However they are worded, all statements below give machine-learned estimates of the named method's results, not calculations or measurements. Some random noise has been added.

The ML-HSE06 functional places the E_b (neutral pair from neutral constituents, positive means attraction) for Ga on Ge's site next to Ti on Ge's site in diamond-cubic Ge (Fd-3m) at 0.2 eV.
[ML-HSE06] The E_bind for neutral pair from neutral constituents (positive = bound) for the zinc–sulfur complex (Zn_Si–S_Si) in diamond cubic elemental silicon is about 2.5 eV.
The ML-HSE06 binding energy for neutral defects (> 0 is attractive) for a substitutional Ru dopant complexed with a substitutional As dopant (Ru_{Si}–As_{Si}) in diamond cubic Si (Fd-3m) is about 1.5 eV.
The table lists the ML-HSE06 binding energy (positive if they attract) (between neutral defects) for fluorine at an interstitial site neighboring a substitutional boron atom in germanium as 0.96 eV.
For a system consisting of a single oxygen interstitial held at the vacancy-centred Mg3V cluster in Si-I (remark: all defects neutral), the ML-HSE06 interstitial trapping energy is 3.2 eV.
Our ML-HSE06 estimate of the interstitial-to-cluster binding energy for a single hafnium interstitial attached to the vacancy-dopant cluster Al4V in diamond cubic Si (remark: all defects neutral) is 1.2 eV.
